Estimated by a model fitted to DFT

AgMg(110) on AlN(11−20) (wurtzite structure)
functional: estimated r2SCAN+rVV10
remark: this method failed its lab check
interfacial cleavage energy: 1.28 J/m^2

film of fcc Cu (100) on α-Pt₂Si (112)
functional: estimated r2SCAN+rVV10
work of separation (WoS): 3.18 J/m^2

NiAl (110)/VN (001) stack
functional: estimated r2SCAN+rVV10
remark: this method has passed no lab check, and failed one on pairs that react
interfacial cleavage energy: 1.56 J/m^2

film of trigonal HfTe₂ (0001) on cubic YMg (110)
functional: estimated r2SCAN+rVV10
work of separation (WoS): 1.32 J/m^2

Cu₃Au (111)/Si-terminated CoSi (111) stack
functional: estimated r2SCAN+rVV10
remark: this method has passed no lab check, and failed one on pairs that react
interfacial cleavage energy: 3.02 J/m^2

film of bcc K (111) on hexagonal Ti₂InN (0001)
functional: estimated r2SCAN+rVV10
work of separation (WoS): 1.04 J/m^2

Nb (110)/β-gallia-structured Ga₂O₃ (100) stack
functional: estimated r2SCAN+rVV10
remark: this method failed a lab check: a work of adhesion's change between two substrates
interfacial cleavage energy: 1.66 J/m^2

film of cubic ScPd₃ (100) on tetragonal Ni₃P (110)
functional: estimated r2SCAN+rVV10
work of separation (WoS): 3.13 J/m^2

film of rhombohedral Ni₃Se₂ (101̄1) on TiO₂ (100) (P4₂/mnm)
functional: estimated r2SCAN+rVV10
remark: this method failed a lab check: work of separation
work of separation (WoS): 0.5 J/m^2

film of β-MoTe₂ (001) on orthorhombic Ag₂GeS₃ (100)
functional: estimated r2SCAN+rVV10
remark: this method failed a lab check: work of separation
work of separation (WoS): 0.32 J/m^2

film of tetragonal Rb₂HgO₂ (001) on tetragonal BaO₂ (001)
functional: estimated r2SCAN+rVV10
work of separation (WoS): 0.24 J/m^2

film of face-centered cubic Ag (111) on orthorhombic Cr₃C₂ (100)
functional: estimated r2SCAN+rVV10
work of separation (WoS): 2.8 J/m^2

P63/mmc Os(0001) on P21/m MoTe2(001)
functional: estimated r2SCAN+rVV10
work of separation (WoS): 1.59 J/m^2

film of AuCu3-type TmIn₃ (111) on orthorhombic Hf₃AlN (001)
functional: estimated r2SCAN+rVV10
work of separation (WoS): 2.57 J/m^2

film of cubic InP (110) on rhombohedral KDyS₂ (101̄4)
functional: estimated r2SCAN+rVV10
work of separation (WoS): 0.59 J/m^2

film of rhombohedral NaNO₃ (101̄1) on rock-salt KF (100)
functional: estimated r2SCAN+rVV10
work of separation (WoS): 0.33 J/m^2

Re(0001) on HfGeO4(112) (scheelite structure)
functional: estimated r2SCAN+rVV10
remark: this method failed a lab check: a work of adhesion's change between two substrates
interfacial cleavage energy: 2.18 J/m^2

Pm-3m Ti3AlN(110) on I4/mmm In(110)
functional: estimated r2SCAN+rVV10
work of separation (WoS): 2.95 J/m^2

film of B2 VTc (100) on tetragonal CuAl₂ (101)
functional: estimated r2SCAN+rVV10
work of separation (WoS): 4.55 J/m^2

Cr (110)/Al₂SiO₅ (101) stack
functional: estimated r2SCAN+rVV10
remark: this method failed a lab check: a work of adhesion's change between two substrates
interfacial cleavage energy: 1.63 J/m^2

film of hexagonal TaB₂ (0001) on rhombohedral Cs₂O (101̄4)
functional: estimated r2SCAN+rVV10
remark: this method failed a lab check: work of separation
work of separation (WoS): 0.77 J/m^2

film of tetragonal Mo₅Si₃ (110) on tetragonal Si₃Ge (112) [diamond structure (110)]
functional: estimated r2SCAN+rVV10
remark: this method failed a lab check: work of separation
work of separation (WoS): 3.16 J/m^2

film of β-W (110) on cubic NiMnSb (110)
functional: estimated r2SCAN+rVV10
work of separation (WoS): 3.77 J/m^2

film of α-Pt₂Si (112) on cubic Cu₃TaSe₄ (110)
functional: estimated r2SCAN+rVV10
remark: this method failed a lab check: work of separation
work of separation (WoS): 1.12 J/m^2

film of orthorhombic YSi (111) on trigonal Pr₂O₃ (0001)
functional: estimated r2SCAN+rVV10
remark: this method failed a lab check: work of separation
work of separation (WoS): 1.28 J/m^2

film of orthorhombic BaB₂Se₆ (001) on chalcopyrite MgGeP₂ (110)
functional: estimated r2SCAN+rVV10
work of separation (WoS): 0.26 J/m^2

film of cubic Ca (110) on NaTl-type LiGa (111)
functional: estimated r2SCAN+rVV10
work of separation (WoS): 1.28 J/m^2

film of orthorhombic Zr₂Se (100) on cubic HoTl (110)
functional: estimated r2SCAN+rVV10
work of separation (WoS): 1.81 J/m^2

film of cubic BaNbO₃ (100) on orthorhombic AuSn₄ (010)
functional: estimated r2SCAN+rVV10
work of separation (WoS): 1.03 J/m^2

film of orthorhombic Cu₂GeTe₃ (121) on monoclinic CaGa₄O₇ (100)
functional: estimated r2SCAN+rVV10
remark: this method failed a lab check: work of separation
work of separation (WoS): 0.97 J/m^2

film of MoSi2-type TaNi₂ (112) on CaCu5-type YCo₅ (112̄1)
functional: estimated r2SCAN+rVV10
work of separation (WoS): 5.17 J/m^2

film of MAX-phase Ti₂AlN (0001) on orthorhombic CuSbS₂ (001)
functional: estimated r2SCAN+rVV10
remark: this method failed a lab check: work of separation
work of separation (WoS): 3.61 J/m^2